A fitted model's guesses for materials that may not exist (not calculations)

orthorhombic ZrReB(010) slab (Cmcm) by ML-RPBE => RPBE adsorption energy of CO -2.54 eV
Tm2O2(CN2) (P-3m1), (01-13) surface by an ML model of the study of adsorption in HSE06+D4 (starting from r2SCAN's structures) => ΔE_O* (HSE06+D4) 2.48 eV
orthorhombic La$_3$Zn$_3$In(111) slab (Cmcm) by an ML model of the study of adsorption in HSE06 (starting from r2SCAN's structures) => E$_{ad}$ of H using HSE06 -0.81 eV
rhombohedral Sr$_2$PtAl(11$\bar{2}$0) slab (R3m) by ML-RPBE => ΔE_H (RPBE) -0.42 eV
RhNi2Ge2 (P4/mmm), (100) surface by ML-RPBE => RPBE adsorption energy of CO -1.46 eV
orthorhombic MnPtZn(110) slab (Imm2) by ML-RPBE => ΔE_O (RPBE) 0.12 eV
cubic Al$_2$Si$_{24}$Ni$_9$Rh(211) slab (Pm$\bar{3}$m) by ML-RPBE => ΔE_S (RPBE) -0.90 eV
rhombohedral Cd$_3$NiPtO$_6$(11$\bar{2}$0) slab (R$\bar{3}$c) by ML-DFT (r2SCAN) => hydrogen adsorption energy calculated with the r²SCAN functional -0.73 eV